Estimated by a model fitted to DFT

formula; method; remark; result
BaHI (001) [P4/nmm] grown on AgI (110) [F4̄3m]; ML-estimated r2SCAN+rVV10; -; work of separation per unit area 0.19 J m-2
In (001) [I4/mmm] grown on Re (101̄1) [P6₃/mmc]; ML-estimated r2SCAN+rVV10; -; work of separation per unit area 3.04 J m-2
Ru (101̄0) [P6₃/mmc] grown on Rh (100) [Fm3̄m]; ML-estimated r2SCAN+rVV10; -; work of separation per unit area 5.6 J m-2
Ta₂N (101̄0) [P3̄1m] grown on Ta₃N₅ (001) [Cmcm]; ML-estimated r2SCAN+rVV10; this method failed a lab check: work of separation; work of separation per unit area 3.85 J m-2
P-62m Pd2Si(0001) on P-3m1 NiTe2(0001); ML-estimated r2SCAN+rVV10; -; work of separation per unit area 1.5 J m-2
Fm-3m Rb2SnCl6(100) on I4/mmm Sr4As2O(001); ML-estimated r2SCAN+rVV10; -; work of separation per unit area 0.29 J m-2
Bi₂Ru₂O₇ (111) [Fd3̄m] grown on Rh (111) [Fm3̄m]; ML-estimated r2SCAN+rVV10; -; work of separation per unit area 2.38 J m-2
RuAl (110) [Pm3̄m] grown on Nb₃B₂ (100) [P4/mbm]; ML-estimated r2SCAN+rVV10; -; work of separation per unit area 4.85 J m-2
Fm-3m Ag(100) on Pnma ZrPtGe(101); ML-estimated r2SCAN+rVV10; -; work of separation per unit area 2.21 J m-2
Ru (0001)/PtSi (011); ML-estimated r2SCAN+rVV10; this method has passed no lab check, and failed one on pairs that react; interface separation energy 3.82 J m-2
F-43m GaAs(100) on P4/nmm PrOCl(001); ML-estimated r2SCAN+rVV10; -; work of separation per unit area 0.55 J m-2
SmRh (100) [Pm3̄m] grown on Ir₂P (111) [Fm3̄m]; ML-estimated r2SCAN+rVV10; -; work of separation per unit area 4.18 J m-2
Co₂FeSi (111) [Fm3̄m] grown on NbP (001) [I4₁md]; ML-estimated r2SCAN+rVV10; -; work of separation per unit area 4.68 J m-2
MgTa₂O₆ (100) [P4₂/mnm] grown on CaTe (100) [Fm3̄m]; ML-estimated r2SCAN+rVV10; -; work of separation per unit area 0.91 J m-2
Ti₂AlC (0001) [P6₃/mmc] grown on B₁₃C₂ (011̄5) [R3̄m]; ML-estimated r2SCAN+rVV10; -; work of separation per unit area 4.89 J m-2
P6/mmm TaB2(10-11) on Fm-3m LaBi(100); ML-estimated r2SCAN+rVV10; -; work of separation per unit area 1.52 J m-2
Ga₂O₃ (0001) [R3̄c] grown on Ar (111) [Fm3̄m]; ML-estimated r2SCAN+rVV10; -; work of separation per unit area 0.19 J m-2
La₂Pd₂O₅ (100) [P4₂/m] grown on CeO₂ (111) [Fm3̄m]; ML-estimated r2SCAN+rVV10; -; work of separation per unit area 1.1 J m-2
ScAlO₃ (100) [Pnma] grown on Cs₂SnCl₆ (110) [Fm3̄m]; ML-estimated r2SCAN+rVV10; -; work of separation per unit area 0.4 J m-2
W (110)/YSi (111); ML-estimated r2SCAN+rVV10; this method has passed no lab check, and failed one on pairs that react; interface separation energy 3.31 J m-2
Pd₃Sn (100) [Pm3̄m] grown on SrHg (100) [Pm3̄m]; ML-estimated r2SCAN+rVV10; -; work of separation per unit area 2.81 J m-2
Zr₂Si (001) [I4/mcm] grown on SiC₂N₄ (100) [Pn3̄m]; ML-estimated r2SCAN+rVV10; this method failed a lab check: work of separation; work of separation per unit area 2.66 J m-2
Al₃Sc (111)/LiTaO₃ (112̄0); ML-estimated r2SCAN+rVV10; this method failed a lab check: a work of adhesion's change between two substrates; interface separation energy 1.54 J m-2
TiSb₂ (112) [I4/mcm] grown on Ti (0001) [P6₃/mmc]; ML-estimated r2SCAN+rVV10; -; work of separation per unit area 3.06 J m-2